Estimates for ideal, clean interfaces

Within surrogate r2SCAN+rVV10, Fm-3m Au(110) on Pm-3m Ti3AlC(110) is found to have a work of separation of 5.08 J/m².
CoSi(110) [P2_13] deposited on VP(10-10) [P6_3/mmc] was studied in surrogate r2SCAN+rVV10, where its work of separation equals 2.69 J/m².
Within surrogate r2SCAN+rVV10, P63/mmc Be(0001) on P3121 Se(10-10) (remark: this method failed a lab check: work of separation) is found to have a work of separation of 1.32 J/m².
Within surrogate r2SCAN+rVV10, FeSn(20-21) [P6/mmm] deposited on Ca2Ge(001) [Pnma] (remark: this method failed a lab check: work of separation) is found to have a work of separation of 1.4 J/m².
C2/m Sr2Ru3O10(10-1) on Fm-3m CdF2(110) was studied in surrogate r2SCAN+rVV10 (remark: this method failed a lab check: work of separation), where its work of separation equals 1.19 J/m².
MgCl2(0001) [P-3m1] deposited on Ag2SeO4(001) [Fddd] was studied in surrogate r2SCAN+rVV10, where its work of separation equals 0.29 J/m².
Co2FeSi(111) [Fm-3m] deposited on RbTbSe2(10-14) [R-3m] was studied in surrogate r2SCAN+rVV10 (remark: this method failed a lab check: work of separation), where its work of separation equals 1.44 J/m².
Within surrogate r2SCAN+rVV10, BN(0001) [P6_3/mmc] deposited on Li2Se(111) [Fm-3m] is found to have a work of separation of 0.28 J/m².
Within surrogate r2SCAN+rVV10, SrNb2O6(010) [P2_1/c] deposited on Cu3VS4(110) [P-43m] is found to have a work of separation of 0.62 J/m².
Within surrogate r2SCAN+rVV10, Sn(110) [I4_1/amd] deposited on Li3Sb(100) [Fm-3m] (remark: this method failed a lab check: work of separation) is found to have a work of separation of 1 J/m².
Within surrogate r2SCAN+rVV10, P63/mmc Os(0001) on Pnma IrGe(011) is found to have a work of separation of 3.78 J/m².
Co3O4(110) [Fd-3m] deposited on Si(110) [Fd-3m] was studied in surrogate r2SCAN+rVV10, where its work of separation equals 3.31 J/m².
Within surrogate r2SCAN+rVV10, TiSi(110) with a Sr(111) overlayer (remark: this method has passed no lab check, and failed one on pairs that react) is found to have a work of separation of 1.68 J/m².
Pm-3m LaZn(100) on R-3m KPrS2(0001) was studied in surrogate r2SCAN+rVV10 (remark: this method failed a lab check: work of separation), where its work of separation equals 0.38 J/m².
BaNbO3(100) [Pm-3m] deposited on In(101) [I4/mmm] was studied in surrogate r2SCAN+rVV10, where its work of separation equals 1.1 J/m².
TiN(100) [Fm-3m] deposited on Nb4N5(100) [I4/m] was studied in surrogate r2SCAN+rVV10, where its work of separation equals 1.71 J/m².
Within surrogate r2SCAN+rVV10, Fm-3m Ni(111) on Pmna PdP2O6(010) (remark: this method failed a lab check: work of separation) is found to have a work of separation of 0.92 J/m².
Within surrogate r2SCAN+rVV10, FeNi3(100) [Pm-3m] deposited on NaH(100) [Fm-3m] (remark: this method failed a lab check: work of separation) is found to have a work of separation of 1.37 J/m².
Within surrogate r2SCAN+rVV10, ZrSi2(021) [Cmcm] deposited on ThNi2(0001) [P6/mmm] is found to have a work of separation of 4.29 J/m².
Within surrogate r2SCAN+rVV10, P-3m1 TiTe2(0001) on Cmcm V2B3(111) is found to have a work of separation of 0.84 J/m².
Within surrogate r2SCAN+rVV10, Nb5N6(10-10) [P6_3/mcm] deposited on TmAu(110) [Pm-3m] is found to have a work of separation of 3.33 J/m².
Hf3Si2(111) [P4/mbm] deposited on K2PtCl4(111) [P4/mmm] was studied in surrogate r2SCAN+rVV10 (remark: this method failed a lab check: work of separation), where its work of separation equals 2.43 J/m².
CuAu3(110) [Pm-3m] deposited on SiC2N4(100) [Pn-3m] was studied in surrogate r2SCAN+rVV10 (remark: this method failed a lab check: work of separation), where its work of separation equals 0.87 J/m².
Within surrogate r2SCAN+rVV10, W(110) [Im-3m] deposited on BaTiSi3O9(0001) [P-6c2] (remark: this method failed a lab check: work of separation) is found to have a work of separation of 1.97 J/m².
Within surrogate r2SCAN+rVV10, Pm-3m SrMg(111) on R-3m Bi2Te3(0001) (remark: this method failed a lab check: work of separation) is found to have a work of separation of 1.65 J/m².
Within surrogate r2SCAN+rVV10, TbHg(100) [Pm-3m] deposited on CaWO4(001) [I4_1/a] (remark: this method failed a lab check: work of separation) is found to have a work of separation of 2.21 J/m².
P63/mmc NiAs(10-11) on Pm-3m LaMg(110) was studied in surrogate r2SCAN+rVV10, where its work of separation equals 2.68 J/m².
Within surrogate r2SCAN+rVV10, Pm-3m BaSnO3(110) on Cmce KO(110) is found to have a work of separation of 0.83 J/m².
Nb3Ge(111) [Pm-3n] deposited on CoSn2(100) [I4/mcm] was studied in surrogate r2SCAN+rVV10, where its work of separation equals 2.97 J/m².
HgF2(100) [Fm-3m] deposited on Cu3VSe4(100) [P-43m] was studied in surrogate r2SCAN+rVV10, where its work of separation equals 0.8 J/m².
NbSi2(11−21) with a Ga(010) overlayer was studied in surrogate r2SCAN+rVV10 (remark: this method has passed no lab check, and failed one on pairs that react), where its work of separation equals 2.29 J/m².
Ba2PCl(01-12) [R-3m] deposited on CuBr(111)A [F-43m] was studied in surrogate r2SCAN+rVV10, where its work of separation equals 0.49 J/m².